Predictions of a model fitted to DFT for materials that may not exist.

With ML-r²SCAN, we obtain for MgY on amorphous ZrO2 (remark: a learned potential made the glass) an unrelaxed interfacial separation energy per unit area of 3.5 J m⁻². With ML-r²SCAN, we obtain for a HfBe gate on ZrO₂ (remark: a learned potential made the glass) an unrelaxed interfacial separation energy per unit area of 4.3 J m⁻².